Learned estimates of DFT results for real and hypothetical materials.

AuIn2O (R-3m); ML-r2SCAN+rVV10; reflectance at 450 nm 54 %
TiS6Mo2 (C2/m, monoclinic); ML-r²SCAN; ε_2^inter(0.5 eV) 9
Mg4Pd5Sn4 (R3m, rhombohedral); ML-r²SCAN; rms electron group velocity at E_F 8 ×10⁵ m/s
NdAuSn (P63mc, hexagonal); ML-r²SCAN; interconnect figure of merit ρλ 126 ×10⁻¹⁶ Ω m²